These calculated values have been blurred a little, so none is exact.

The approximate HSE result for the donor ionization energy (+1/0) of a pair made of Al incorporated on the Zn sublattice and N incorporated on the O sublattice in B4 zinc oxide is about 2.0 eV.
The partitioning energy (bulk Al0.25Ga0.75As minus bulk GaAs) that approximate HSE assigns to Bi in place of As at the interface of Al0.25Ga0.75As on GaAs(001) (1.56×10¹⁴ per cm²) is about 0.17 eV.
The approximate r2SCAN+rVV10 result for the unrelaxed interfacial cleavage energy of the 1L ZrSe3/Bi(0001) interface (remark: the sheet didn't stay whole) is 0.4 J/m2.
[approximate r²SCAN] The segregation energy E_seg from the GaN interior for Cd incorporated on Al or Ga sites at the Al0.25Ga0.75N/GaN(0001) heterojunction interface (2.85×10¹⁴ per cm²) is 0.0 eV.
We consider a pair made of La incorporated on the Ca sublattice and La incorporated on the Ca sublattice in CaF2 (calcium fluoride) (#225), for which the approximate HSE binding energy of the complex for neutral pair from neutral constituents (positive means attraction) is about 0.8 eV.
For reference, the approximate r²SCAN CBM of GaAs relative to Ge for the heterojunction formed by GaAs on (110)-oriented Ge is -0.1 eV.
The approximate HSE result for the migration energy (Em) for three-dimensional transport of interstitial Na diffusion in fluorite-type calcium fluoride (+1 charge state) is 2.74 eV.
When Zr migration by the interstitial mechanism in BN (P63/mmc, hexagonal, charge +2, unpaired electrons: 2) is treated with approximate r²SCAN, the migration energy for two-dimensional diffusion in the (0 0 1) plane is about 0.97 eV.
The approximate r²SCAN value of the migration energy (Em) for three-dimensional transport for interstitial N diffusion in diamond-cubic germanium (+1 charge state) (remark: The final single points moved r2SCAN's barrier by -0.13 eV, so it depends on the k-points, or on which electronic state a run finds) is about 0.51 eV.
Using approximate r²SCAN, we find that the diffusion activation energy Q for V_Al-mediated Re_Al diffusion in fcc aluminum (remark: The lowest form has the vacancy as far from the guest as the definition allows, so they may repel, and be kept together only by the definition) is 3.68 eV.
